These notes report only estimates from a machine-learned model of what the named methods would give, not calculations or measurements. Some random noise has been added.

When Sn occupying one Si site adjacent to substitutional Sc on the Ge site in SiGe (F-43m) is treated with ML-predicted HSE06, the neutral complex binding energy is 0.69 eV.
Note that the ML-predicted HSE06 binding energy (separated minus paired, all defects neutral) for substitutional Ag on the Si site with substitutional O on the Si site as its nearest neighbour in SiGe is about 1.27 eV.
ML-predicted HSE06 | the complex formed when one Ta atom in an interstitial position joins a single Bi2V defect in Si (Fd-3m) (remark: all defects neutral) | binding energy of the added interstitial | 2.2 eV
For a pair of adjacent defects in germanium comprising Ca occupying one Ge site and the Cd-on-Ge substitution, ML-predicted HSE06 gives the binding energy (drop in energy from two distant neutral defects to one neutral pair) as 1.4 eV.
If ML-predicted HSE06 is used for the Cl interstitial directly beside a single vanadium interstitial in silicon, the resulting pair binding strength (energy by which the neutral pair lies below its separate neutral constituents) is 0.4 eV.
The ML-predicted HSE06 functional places the interstitial-to-cluster binding energy for an extra C atom between lattice sites held at the vacancy-centred AsV cluster in Ge (Fd-3m) (remark: all defects neutral) at 3.6 eV.
For a vacancy with three Bi on neighbouring lattice sites in silicon after capturing Ta at an interstitial site, the ML-predicted HSE06 interstitial detachment energy (cost of moving the added interstitial far from the cluster, all species neutral) is 1.0 eV.
With exchange and correlation described by ML-predicted HSE06, the binding energy for a defect pair in SiGe with the Nb-on-Ge substitution next to interstitial Ru (remark: all defects neutral) is 1.7 eV.
With the ML-predicted HSE06 functional, the association energy (energy released on pairing, with all species neutral) for the Pd_Ge substitutional defect and the Ge vacancy in adjacent positions in the Ge (Fd-3m) lattice works out to 1.8 eV.
If you need the interstitial detachment energy (cost of moving the added interstitial far from the cluster, all species neutral) for silicon containing interstitial Ta attached to a vacancy decorated with two Ga on adjacent substitutional sites, ML-predicted HSE06 gives 2.50 eV.
Modelling the defect in Si made by adding one Co atom in an interstitial position to a complex of one vacancy and one Ga on adjoining lattice sites (remark: all defects neutral) with ML-predicted HSE06, one finds that the binding energy of the added interstitial is 3.6 eV.
The table lists the ML-predicted HSE06 defect-defect binding energy for substitutional Nb and the Na_Ge substitutional defect on neighbouring sites in Ge (remark: all defects neutral) as 2.59 eV.
